Surrogate-model predictions

cerium(001) on top of rock salt-type potassium chloride (001) was studied in surrogate r2SCAN+rVV10 (remark: this method failed a lab check: a work of adhesion's change between two substrates), where its ideal work of separation (W_sep) equals 0.4 J m⁻².
Within surrogate r2SCAN+rVV10, rhombohedral nickel carbide (101̄4) on tetragonal Ti₅Se₄(110) is found to have a separation work of 2.3 J m⁻².
Within surrogate r2SCAN+rVV10, zinc(0001) on top of rock salt-type titanium nitride (001) (remark: this method has passed no lab check, and failed one on pairs that react) is found to have an ideal work of separation (W_sep) of 1.1 J m⁻².
Within surrogate r2SCAN+rVV10, tetragonal Ca₄As₂O(101) on trigonal CaMg₂Bi₂(0001) is found to have a separation work of 1.1 J m⁻².
hexagonal Nb₃S₄(101̄0) on tetragonal lanthanum oxyfluoride (100) was studied in surrogate r2SCAN+rVV10 (remark: this method failed a lab check: work of separation), where its separation work equals 1.3 J m⁻².
tetragonal Mn₂Au(001) on pyrochlore lanthanum stannate (100) was studied in surrogate r2SCAN+rVV10 (remark: this method failed a lab check: work of separation), where its separation work equals 2.7 J m⁻².
chalcopyrite magnesium germanium phosphide (001) on orthorhombic osmium diphosphide (101) was studied in surrogate r2SCAN+rVV10, where its separation work equals 2.3 J m⁻².
Within surrogate r2SCAN+rVV10, tetragonal BaNb₄O₆(001) on tetragonal AlGaAs₂(100) [zincblende (110)] (remark: this method failed a lab check: work of separation) is found to have a separation work of 0.7 J m⁻².
Within surrogate r2SCAN+rVV10, tetragonal tin(100) on rhombohedral gallium oxide (101̄1) (remark: this method failed a lab check: work of separation) is found to have a separation work of 0.9 J m⁻².
Within surrogate r2SCAN+rVV10, hexagonal BaAg₅(0001) on B20 PdGa(100) is found to have a separation work of 2 J m⁻².
Within surrogate r2SCAN+rVV10, cubic Sr₃SnO(100) on L12 VIr₃(100) is found to have a separation work of 2.8 J m⁻².
Within surrogate r2SCAN+rVV10, rhombohedral indium fluoride (0001) on fluorite thorium dioxide (111) is found to have a separation work of 1.1 J m⁻².